Values estimated by a neural network for known or invented materials

- largely disordered LaY/amorphous Al₂O₃, with 2 O/nm² at the interface: ML-r2SCAN meta-GGA (remark: a learned potential made the glass) unrelaxed work of separation 4.0 J/m²
- crystalline Au₃Cu/amorphous Al₂O₃: ML-r2SCAN meta-GGA (remark: a learned potential made the glass) unrelaxed work of separation 0.6 J/m²
- HfTl/amorphous ZrO₂, with 7 O/nm² at the interface: ML-r2SCAN meta-GGA (remark: a learned potential made the glass) unrelaxed work of separation 3.8 J/m²
- crystalline CuTi/amorphous SiO₂: ML-r2SCAN meta-GGA (remark: a learned potential made the glass) unrelaxed work of separation 2.6 J/m²
- Ru₃Co/amorphous HfO₂: ML-r2SCAN meta-GGA (remark: a learned potential made the glass) unrelaxed work of separation 2.0 J/m²
- crystalline HfYC₂/amorphous Al₂O₃, with 2 O/nm² at the interface: ML-r2SCAN meta-GGA (remark: a learned potential made the glass) unrelaxed work of separation 3.5 J/m²
- crystalline WAlN2 on amorphous HfSiO4: ML-r2SCAN meta-GGA (remark: a learned potential made the glass) unrelaxed work of separation 1.9 J/m²
- In3V on amorphous Al2O3: ML-r2SCAN meta-GGA (remark: a learned potential made the glass) unrelaxed work of separation 0.5 J/m²
- Nb₃Fe/amorphous Al₂O₃, with 2 O/nm² at the interface: ML-r2SCAN meta-GGA (remark: a learned potential made the glass) unrelaxed work of separation 2.6 J/m²
- Tc₃V/amorphous HfO₂: ML-r2SCAN meta-GGA (remark: a learned potential made the glass) unrelaxed work of separation 2.7 J/m²
- Ir3Ni on amorphous SiO2: ML-r2SCAN meta-GGA (remark: a learned potential made the glass) unrelaxed work of separation 0.6 J/m²
- crystalline WN/amorphous SiO₂: ML-r2SCAN meta-GGA (remark: a learned potential made the glass) unrelaxed work of separation 1.1 J/m²
- Al₃Be/amorphous ZrO₂: ML-r2SCAN meta-GGA (remark: a learned potential made the glass) unrelaxed work of separation 2.3 J/m²
- crystalline MoAlC₂/amorphous ZrO₂: ML-r2SCAN meta-GGA (remark: a learned potential made the glass) unrelaxed work of separation 2.7 J/m²
- crystalline Mo3TiN4 on amorphous Al2O3 with 4.5 O/nm² between them: ML-r2SCAN meta-GGA (remark: a learned potential made the glass) unrelaxed work of separation 3.2 J/m²
- largely disordered AgOs/amorphous HfSiO₄: ML-r2SCAN meta-GGA (remark: a learned potential made the glass) unrelaxed work of separation 0.6 J/m²
- Ta₃Mo/amorphous Al₂O₃, with 4.5 O/nm² at the interface: ML-r2SCAN meta-GGA (remark: a learned potential made the glass) unrelaxed work of separation 2.4 J/m²
- crystalline MoNb/amorphous Al₂O₃: ML-r2SCAN meta-GGA (remark: a learned potential made the glass) unrelaxed work of separation 2.5 J/m²
- Si₃Re/amorphous Al₂O₃: ML-r2SCAN meta-GGA (remark: a learned potential made the glass) unrelaxed work of separation 1.4 J/m²
- largely disordered MgZn on amorphous HfSiO4: ML-r2SCAN meta-GGA (remark: a learned potential made the glass) unrelaxed work of separation 1.7 J/m²
- IrSc/amorphous HfSiO₄: ML-r2SCAN meta-GGA (remark: a learned potential made the glass) unrelaxed work of separation 2.6 J/m²
- crystalline AuNb/amorphous Al₂O₃, with 2 O/nm² at the interface: ML-r2SCAN meta-GGA (remark: a learned potential made the glass) unrelaxed work of separation 2.4 J/m²
- crystalline Nb₃CuN₄/amorphous HfSiO₄: ML-r2SCAN meta-GGA (remark: a learned potential made the glass) unrelaxed work of separation 1.1 J/m²
- crystalline HfTaC2 on amorphous Al2O3 with 4.5 O/nm² between them: ML-r2SCAN meta-GGA (remark: a learned potential made the glass) unrelaxed work of separation 2.7 J/m²
- crystalline Mo₃MnN₄/amorphous Al₂O₃, with 7 O/nm² at the interface: ML-r2SCAN meta-GGA (remark: a learned potential made the glass) unrelaxed work of separation 2.6 J/m²
- crystalline Mo₃VN₄/amorphous Al₂O₃: ML-r2SCAN meta-GGA (remark: a learned potential made the glass) unrelaxed work of separation 1.4 J/m²
- crystalline TaC/amorphous Al₂O₃: ML-r2SCAN meta-GGA (remark: a learned potential made the glass) unrelaxed work of separation 1.4 J/m²
- largely disordered Rh₃Zr/amorphous ZrO₂, with 7 O/nm² at the interface: ML-r2SCAN meta-GGA (remark: a learned potential made the glass) unrelaxed work of separation 4.1 J/m²
- Ag₃Zn/amorphous ZrO₂: ML-r2SCAN meta-GGA (remark: a learned potential made the glass) unrelaxed work of separation 0.7 J/m²
- Tl3Rh on amorphous ZrO2: ML-r2SCAN meta-GGA (remark: a learned potential made the glass) unrelaxed work of separation 0.3 J/m²
- crystalline CrTa on amorphous ZrO2: ML-r2SCAN meta-GGA (remark: a learned potential made the glass) unrelaxed work of separation 3.7 J/m²
- MoAu on amorphous SiO2: ML-r2SCAN meta-GGA (remark: a learned potential made the glass) unrelaxed work of separation 0.2 J/m²